Learned estimates of DFT results for real and hypothetical materials

Task: estimate the ML-r2SCAN with HSE06 band edges result for a vanadium antisite on the Li site in tetragonal lithium strontium vanadate (I-4, tetragonal) (remark: further charges may be stable).
Answer: transition level ε(+/0) measured from the VBM 4.41 eV

Task: estimate the ML-HSE result for interstitial Ti in Tb2CdS4 (Pnma) (remark: further charges may be stable; 4f levels left out).
Answer: transition level ε(+/0) measured from the VBM 2.63 eV